# Neural-network predictions for materials that may not exist (not simulated directly)

ML-DFT-r2SCAN run on tetragonal barium rhodium zinc oxide BaRh4Zn5O12 in P4/m, #83 finished: bulk modulus = 172 GPa
ML-DFT-r2SCAN run on HfBe4V14Mo2 in I4/mmm, (112) surface finished: work function = 3.94 eV
ML-DFT-r2SCAN run on Mg15HgC8 in F-43m finished: static dielectric constant = 25.1
ML-DFT-r2SCAN run on tetragonal intermetallic MoPdAg2 in P4/nmm, #129 finished: predicted band gap = 0.00 eV
ML-HSE06 + spin-orbit coupling run on In0.3125Ga0.6875As/Ga0.625Al0.375Sb on InP(001) (remark: this method failed a lab check) finished: electron barrier from the first layer into the second = 0.87 eV
ML-r2SCAN with HSE06 band edges run on Ba3O2(O2) in Pnnm, Se on O's site, in the growth that favours it most (remark: further charges may be stable) finished: formation energy with Fermi level in mid gap = 2.02 eV
ML-r2SCAN+rVV10 with HSE06 band edges run on triclinic TeS in P1, #1, H at an interstitial site (H_i), in the growth limit that most favours this defect (remark: further charges may be stable) finished: formation energy with Fermi level in mid gap = 1.28 eV
ML-r2SCAN+rVV10 with HSE06 band edges run on TiN(001)/MgWO4(010) stack finished: electron barrier = 0.25 eV